ML estimates (not simulated directly)

SrNiAsF (P4/nmm, No. 129)
functional: ML-GW (G0W0 from r²SCAN)
predicted band gap: 0.38 eV

BaGe2PN5 (P212121, No. 19)
functional: ML-DD-r²SCANH with spin-orbit coupling
predicted band gap: 4.79 eV

Ca11Re4O24 (I41, No. 80)
functional: ML-HSE
predicted band gap: 0.98 eV

Ba2Y2S5 (C2/m, No. 12)
functional: ML-HSE
predicted band gap: 2.71 eV

Cs2CaTe2 (Ibam)
functional: ML-HSE
predicted band gap: 3.17 eV

Cu2CdPbS2Se2 (Fmm2, No. 42)
functional: ML-HSE
predicted band gap: 0.28 eV

V5W4Rh (P4/mmm, No. 123)
functional: ML-HSE
predicted band gap: 0.00 eV

Cd3Ti2O7 (Cmc21, No. 36)
functional: ML-HSE
predicted band gap: 3.63 eV

Hg3SnGe2S6 (P-3m1)
functional: ML-HSE06+D3
predicted band gap: 0.34 eV

Ag3Bi3ZrSe8 (Fdd2)
functional: ML-HSE
predicted band gap: 0.84 eV

Ra7F12 (R-3)
functional: ML-HSE
predicted band gap: 0.50 eV

Mg3AlN3 (R3m, No. 160)
functional: ML-HSE
predicted band gap: 2.68 eV

W3MoS8 (P-6m2, No. 187)
functional: ML-HSE
predicted band gap: 1.36 eV

Au3In5O12 (Ia-3d)
functional: ML-HSE
predicted band gap: 2.55 eV

NaLi2At3H6 (C2/c, No. 15)
functional: ML-HSE
predicted band gap: 4.23 eV

Ba8La10PuO29 (P-1, No. 2)
functional: ML-GW (G0W0 from r²SCAN)
predicted band gap: 3.11 eV

Ge15H14O6 (P21, No. 4)
functional: ML-HSE
predicted band gap: 2.50 eV

LiGeSe2 (C2/m, No. 12)
functional: ML-HSE
predicted band gap: 1.57 eV

Sc2CoSe3I2F (P-1, No. 2)
functional: ML-HSE
predicted band gap: 0.96 eV

SiTeSe (P-4, No. 81)
functional: ML-HSE
predicted band gap: 2.27 eV

Y5Sn3N (P63/mcm, No. 193)
functional: ML-HSE
predicted band gap: 0.00 eV

Cs2Ba3O6 (C2/m, No. 12)
functional: ML-HSE
predicted band gap: 3.16 eV

Rb3AsSe4 (Pnma, No. 62)
functional: ML-HSE
predicted band gap: 2.36 eV

Y3PtIn5 (P-62m, No. 189)
functional: ML-HSE
predicted band gap: 0.00 eV